Machine-learning estimates, not calculations

compound	space group	system	theory	remark	result
MgO	-	(Coᵢ–Fᵢ) defect complex	surrogate HSE06	shallow levels aren't counted	transition level above valence band (+3/+2) 0 eV
diamond cubic Si	Fd-3m	Al on Si's site next to Mo on Si's site	surrogate HSE06	-	binding energy (positive if they attract) (Al_Si(-1) + Mo_Si(+2) → Al_Si–Mo_Si(+1)) 1.26 eV